Surrogate-model predictions

surrogate r2SCAN+rVV10 run on Fm-3m RbI (110)/Pnma YFeO3 (100) stack finished: work of separation = 0.79 J/m²
surrogate r2SCAN+rVV10 run on Im-3m Nb (111)/Cmcm YGe (001) stack finished: work of separation = 2.88 J/m²
surrogate r2SCAN+rVV10 run on P63/mmc Mg (10-10)/Pnma IrGe (101) stack finished: work of separation = 2.43 J/m²
surrogate r2SCAN+rVV10 run on Pnnm CuSe2 (010)/R-3 MgTiO3 (01-12) stack (remark: this method failed a lab check: work of separation) finished: work of separation = 0.55 J/m²
surrogate r2SCAN+rVV10 run on Imm2 SrSi6N8 (110)/R-3m RbHoSe2 (10-14) stack finished: work of separation = 0.91 J/m²
surrogate r2SCAN+rVV10 run on Fm-3m BaF2(110) on P2/c LuTaO4(11-1) finished: work of separation = 0.67 J/m²
surrogate r2SCAN+rVV10 run on Li(110) on Ni2B(101) (CuAl2 structure) (remark: this method has passed no lab check, and failed one on pairs that react) finished: work of separation = 2.72 J/m²
surrogate r2SCAN+rVV10 run on I4/mcm AgAuF4 (110)/Cc Ga2Se3 (010) stack finished: work of separation = 0.79 J/m²
surrogate r2SCAN+rVV10 run on P63/mmc Be (0001)/P4/mmm Sr2Nb5O9 (001) stack finished: work of separation = 1.44 J/m²
surrogate r2SCAN+rVV10 run on Pb (001) coating on NaCl (001) (remark: this method failed a lab check: a work of adhesion's change between two substrates) finished: work of separation = 0.23 J/m²
surrogate r2SCAN+rVV10 run on P63mc ZnO(0001)A on Fm-3m RbCl(100) finished: work of separation = 0.53 J/m²
surrogate r2SCAN+rVV10 run on Hf (0001) coating on ZrSi2 (001) (remark: this method has passed no lab check, and failed one on pairs that react) finished: work of separation = 3.86 J/m²
surrogate r2SCAN+rVV10 run on Fm-3m Ir2P (110)/R-3m Bi (0001) stack finished: work of separation = 1.43 J/m²
surrogate r2SCAN+rVV10 run on I4/mmm Sr4As2O(001) on Fm-3m SrS(100) finished: work of separation = 0.45 J/m²
surrogate r2SCAN+rVV10 run on Im-3m Na (111)/R-3m RbSmO2 (0001) stack (remark: this method failed a lab check: work of separation) finished: work of separation = 0.21 J/m²
surrogate r2SCAN+rVV10 run on Pm-3m HfRu(100) on Fm-3m Rh2P(100) finished: work of separation = 5.64 J/m²